Surrogate-model predictions

1. Zr5Te4(110) on top of YB2(11-20): ML-r2SCAN+rVV10 work of separation 1.6 J/m^2
2. Pa-3 PdAs2(110) on Pm-3n V3Sb(110): ML-r2SCAN+rVV10 work of separation 4.1 J/m^2
3. Fd-3m Ca2Ta2O7(110) on F-43m ZnTe(110): ML-r2SCAN+rVV10 work of separation 0.4 J/m^2
4. P6/mmm YGa2(10-11) on I4/mcm CoSn2(100): ML-r2SCAN+rVV10 work of separation 1.6 J/m^2
5. YbSi2(11-20) on top of ScGe(001): ML-r2SCAN+rVV10 work of separation 1.6 J/m^2
6. Pmmn Cu3Al(021) on P6/mmm YbSi2(11-20): ML-r2SCAN+rVV10 work of separation 2 J/m^2
7. Cu3Ge(001) on top of CaWO4(001): ML-r2SCAN+rVV10 (remark: this method failed a lab check: work of separation) work of separation 0.5 J/m^2
8. HfSi(001) on top of CoSn(20-21): ML-r2SCAN+rVV10 work of separation 2.7 J/m^2
9. P4132 Ta3Al2C(110) on I4/mmm Pt2Si(100): ML-r2SCAN+rVV10 work of separation 4 J/m^2
10. Fddd TiGe2(010) on F-43m InP(111)B: ML-r2SCAN+rVV10 (remark: this method failed a lab check: work of separation) work of separation 1.4 J/m^2
11. BaCO3(100) on top of MgBe2N2(0001): ML-r2SCAN+rVV10 work of separation 0.6 J/m^2
12. Cu(100) on top of CaNb2O6(010): ML-r2SCAN+rVV10 (remark: this method failed a lab check: work of separation) work of separation 1 J/m^2